Rough figures, taken from calculations and perturbed at random

Q: What does approximate HSE06 hybrid DFT give for the Sc-Si pair (Sc(Hf)–Si(Hf)) in baddeleyite-type hafnium oxide?
A: The binding energy for Sc(Hf)′ + Si(Hf)′ → (Sc(Hf)–Si(Hf))′′ (positive if bound) is 0.03 eV.

Q: What does approximate HSE06 hybrid DFT give for F on O's site next to a vacancy of Ti in tetragonal SrTiO3 [I4/mcm] (remark: sensitive to the host's soft mode; the perfect host can distort, which the reference lacks; the host may rearrange around F_O–v_Ti(0); F_O–v_Ti can rearrange into a lower defect; the host may rearrange around v_Ti(0); v_Ti can rearrange into a lower defect)?
A: The binding energy for neutral defects (positive if bound) is 2.61 eV.

Q: What does approximate HSE06 hybrid DFT give for a vacancy of O next to a vacancy of Zr in HfZrO4 [Pc] (an ordered alloy) (remark: the host may rearrange around v_O–v_Zr(+2); a lower state of v_O–v_Zr(+2) may be missing; v_Zr(0) can rearrange into a lower defect; the host may rearrange around v_Zr(0); v_Zr can rearrange into a lower defect)?
A: The binding energy for V(O)•• + V(Zr)× → (V(O)–V(Zr))•• (positive if bound) is 1.22 eV.

Q: What does approximate HSE06 hybrid DFT give for Bi on Si's site next to interstitial F in diamond cubic Si [Fd-3m]?
A: The binding energy for neutral defects (positive if bound) is 1.58 eV.

Q: What does approximate r2SCAN meta-GGA give for the N–vacancy pair moving on the P sublattice in zincblende gallium phosphide [F4̄3m] (q = -1)?
A: The 3D migration energy barrier Em is 2.69 eV.

Task: estimate the approximate r2SCAN meta-GGA result for Ge migration by the interstitial mechanism in Y3Al5O12 [Ia-3d] (garnet, charge +2).
Answer: migration barrier along [1 1 1̄] 1.22 eV

Q: What does approximate HSE06 hybrid DFT give for the C-Mg pair (C(Si)–Mg(Si)) in 4H-silicon carbide [P6₃mc]?
A: The binding energy for neutral defects (positive if bound) is 0.4 eV.

Q: What does approximate HSE06 hybrid DFT give for the Al-Li pair (Al(Ga)–Li(Ga)) in wurtzite gallium nitride?
A: The double acceptor level (-1/-2) above Ev is 1.28 eV.

Q: What does approximate HSE06 hybrid DFT give for the Sr-vacancy pair (Sr(La)–V(La)) in rhombohedral lanthanum aluminate (remark: Sr_La–v_La(+1) has rearranged away from the named sites; the host may rearrange around Sr_La–v_La(+1); a lower state of Sr_La–v_La(+1) may be missing)?
A: The binding energy for Sr(La)× + V(La)• → (Sr(La)–V(La))• (positive if bound) is 1.24 eV.

Q: What does approximate HSE06 hybrid DFT give for the Ge-O pair (Ge(Ga)–Oᵢ) in beta-gallium oxide?
A: The binding energy for n-type limit, EF = Ec (positive if bound) is 1.17 eV.

Task: estimate the approximate r2SCAN meta-GGA result for He migration by the interstitial mechanism in TaN [P-6m2] (WC-type).
Answer: migration barrier along [0 0 1] 1.53 eV

Task: estimate the approximate HSE06 hybrid DFT result for interstitial H next to interstitial O in beta-Si3N4 [P63/m].
Answer: binding energy for Hᵢ• + Oᵢ× → (Hᵢ–Oᵢ)• (positive if bound) 0.63 eV

Task: estimate the approximate HSE06 hybrid DFT result for the Si-O pair (Si(Al)–Oᵢ) in α-alumina [R3̄c] (remark: some electrons of Si_Al(-3) may be the host's own).
Answer: binding energy for n-type limit, EF = Ec (positive if bound) -0.31 eV

Task: estimate the approximate HSE06 hybrid DFT result for N on O's site next to Si on Ga's site in InGaZnO4 [P2/m] (an ordered alloy).
Answer: binding energy for n-type limit, EF = Ec (positive if bound) 0.33 eV

Task: estimate the approximate HSE06 hybrid DFT result for the P-vacancy pair (P(Ge)–V(Ge)) in hexagonal germanium dioxide (remark: the host may rearrange around P_Ge–v_Ge(0); P_Ge–v_Ge can rearrange into a lower defect; v_Ge can rearrange into a lower defect).
Answer: binding energy for neutral defects (positive if bound) 3.71 eV

Q: What does approximate HSE06 hybrid DFT give for the Mg-vacancy pair (Mg(Zn)–V(Zn)) in zincite (zinc oxide)?
A: The binding energy for Mg(Zn)× + V(Zn)′′ → (Mg(Zn)–V(Zn))′′ (positive if bound) is -0.2 eV.

Task: estimate the approximate r2SCAN meta-GGA result for La migration by the interstitial mechanism in MoS2 [P63/mmc] (bulk 2H, charge +3) (remark: r2SCAN's barrier changed by -0.38 eV from the smaller supercell to the larger, so it may not be converged in the cell's size).
Answer: migration barrier within the (0 0 1) plane 1.38 eV

Q: What does approximate HSE06 hybrid DFT give for the Be-H pair (Be(Al)–Hᵢ) in w-aluminum nitride?
A: The binding energy for EF = Ev + Eg/2 (positive if bound) is 2.08 eV.

Task: estimate the approximate HSE06 hybrid DFT result for the Si-Te pair (Si(Ga)–Te(As)) in zincblende gallium arsenide.
Answer: binding energy for neutral defects (positive if bound) -0.17 eV

Q: What does approximate HSE06 hybrid DFT give for the Ag-H pair (Ag(Zn)–Hᵢ) in zincblende zinc sulfide?
A: The binding energy for Ag(Zn)× + Hᵢ• → (Ag(Zn)–Hᵢ)• (positive if bound) is 0.88 eV.

Q: What does approximate HSE06 hybrid DFT give for the Ge-Sn pair (Ge(In)–Sn(In)) in bixbyite indium oxide?
A: The binding energy for Ge(In)• + Sn(In)• → (Ge(In)–Sn(In))•• (positive if bound) is -0.14 eV.

Q: What does approximate r2SCAN meta-GGA give for migration of the Pd interstitial in tetragonal tin monoxide [P4/nmm] (q = 0)?
A: The migration barrier within the (0 0 1) plane is 0.67 eV.

Q: What does approximate HSE06 hybrid DFT give for S on N's site next to Si on B's site in BN [F-43m]?
A: The double donor level (+2/+1) above Ev is 3.86 eV.

Task: estimate the approximate HSE06 hybrid DFT result for the N-S pair (N(C)–S(C)) in carbon [Fd3̄m].
Answer: double donor level (+2/+1) above Ev 0.91 eV

Q: What does approximate r2SCAN meta-GGA give for migration of the B interstitial in ordered zincblende In₀.₅Ga₀.₅As [P4̄m2] (q = +1)?
A: The migration barrier within the (0 0 1) plane is 1.67 eV.

Task: estimate the approximate HSE06 hybrid DFT result for the O-Sn pair (O(P)–Sn(In)) in ZB indium phosphide.
Answer: binding energy for EF = Ev + Eg/2 (positive if bound) 0.02 eV

Task: estimate the approximate HSE06 hybrid DFT result for the Sc-Si pair (Sc(Zr)–Si(Zr)) in baddeleyite (zirconia) (remark: the host may rearrange around Sc_Zr–Si_Zr(+1)).
Answer: binding energy for Sc(Zr)× + Si(Zr)• → (Sc(Zr)–Si(Zr))• (positive if bound) 0.53 eV

Task: estimate the approximate HSE06 hybrid DFT result for Y on Hf's site next to a vacancy of O in HfSiO4 [I41/amd].
Answer: double acceptor level (-1/-2) above Ev 6.93 eV

Task: estimate the approximate r2SCAN meta-GGA result for migration of the Ta interstitial in zincblende gallium antimonide [F4̄3m] (q = +1, unpaired electrons: 2) (remark: The search reached its limit of time before it had tried every likely hop, so a lower path is likelier than usual).
Answer: 3D migration energy barrier Em 1.94 eV

Q: What does approximate HSE06 hybrid DFT give for the F-vacancy pair (F(O)–V(O)) in α-quartz silica (remark: F_O–v_O(+3) may not be converged)?
A: The transition level (+3/+1) above Ev is 2.02 eV.

Q: What does approximate HSE06 hybrid DFT give for B on Mg's site next to Ti on Mg's site in MgO [Fm-3m] (remark: B_Mg–Ti_Mg can rearrange into a lower defect)?
A: The binding energy for B(Mg)• + Ti(Mg)• → (B(Mg)–Ti(Mg))•• (positive if bound) is 0.43 eV.